Estimates, from a fitted model

For each compound: ML-estimated volume per atom [Å³]; ML-estimated melting point [kelvins]; ML-estimated formation enthalpy [eV/atom]; ML-estimated Debye θ [K]
YBNb3 | 17.71, 1800, -0.26, 346
ReS2Cl12 | 26.9, 380, -0.48, 150
Co29Ho3Si4O10 (P4/nmm, tetragonal) | 11.36, 1600, -0.9, 398
ZnCd2F6 (P42/mnm) | 12.73, 1200, -2.5, 323
V2Nd3O10 | 13.96, 2000, -3.3, 389
ErSi5 | 18.99, 1300, -0.20, 459
Ni2BaF6 | 13.13, 1400, -2.9, 358
NiEu2H4 | 12.93, 1100, -0.61, 316